# Predictions of a model fitted to DFT for real and hypothetical materials (not calculations)

ML-r2SCAN+rVV10 predicts that UTe8Cl2 in C2/c has an effective hole mass of 2.65 m_0. ML-r2SCAN+rVV10 gives Rb₂TeS₂ in Cmc2₁, No. 36 a conduction-band effective mass of 0.56 m_0. ML-r2SCAN+rVV10 gives Nd₂Te₃ in R3̄m, No. 166 (remark: without LO-TO splitting) a highest phonon wavenumber at q = 0 (without LO–TO splitting) of 151 cm^-1. ML-r2SCAN meta-GGA gives Ta₅InCu₂PdO₁₈ in P6̄m2, No. 187 a static dielectric constant κ of 50.8. ML-r2SCAN meta-GGA predicts that V3GaN2 in P63/mmc has a resistivity ρ at 300 K of 58 micro-ohm cm. ML-r2SCAN, quasi-harmonic to first order predicts that Ba₂SiO₄ in P4₂/n, No. 86 has a mean linear thermal expansion coefficient at 300 K from r2SCAN of 12.9 10⁻⁶/K. ML-HSE06 + spin-orbit coupling gives GaAs0.5625Sb0.4375/GaAs0.375Sb0.625 on GaAs(001) (remark: this method failed a lab check) a band offset CBM(second layer) − CBM(first layer) of 0.04 eV. ML-r2SCAN meta-GGA predicts that C₂₄H₂₆Co in P1̄, No. 2 has a formation energy from the elements of -0.01 eV/atom. ML-r2SCAN+rVV10 with HSE06 band edges gives the Fe (100)/PtSe₂ monolayer contact (remark: this method failed a lab check) a φBn of 1.17 eV. ML-r2SCAN+rVV10 with HSE06 band edges predicts that orthorhombic Ni₂Si (100)/cubic ZnGa₂O₄ (100) (remark: this method failed a lab check) has a φBn of 0.87 eV. ML-r2SCAN+rVV10 with HSE06 band edges predicts that the ZrSiSe/WSi₂N₄ monolayer contact (remark: this method failed a lab check) has a φBn of 1.98 eV. ML-r2SCAN meta-GGA predicts that the (011) surface of Sc₃AlC₄ in Immm, No. 71 has a specific surface energy of 1.95 J m⁻². ML-r2SCAN+rVV10 gives BL NbCoSe₄ (remark: this method failed a lab check) a work of adhesion (Wad) of 0.357 J m⁻². ML-HSE06 + spin-orbit coupling predicts that Al0.375Ga0.625As/Al0.6875Ga0.3125As on Sn(001) (remark: this method failed a lab check) has a band offset VBM(first layer) − VBM(second layer) of 0.17 eV. ML-r2SCAN+D4 gives CsMgZnCuI₃Cl₅ in Pmmn, No. 59 (temperature: 300) a κL (avg., isotopically pure, 300 K, r2SCAN-BTE) of 0.49 W m-1 K-1. ML-r2SCAN+rVV10 predicts that glassy Hf₁₅.₉Si₁₁.₁B₇.₆O₆₅.₄ (remark: a learned potential made the glass) has a per-atom formation energy of -3.20 eV/atom.